Predictions of a model fitted to DFT for materials that may not exist (not calculations):

## amorphous Zr0.34Ga0.3Zn0.22In0.14O1.56
ML-r2SCAN results
remark: a learned potential made the glass
zero-frequency dielectric constant: 16.7

## Ti3SiC2 on SiGe(110)
ML-r2SCAN results
specific interfacial energy: 0.38 J m⁻²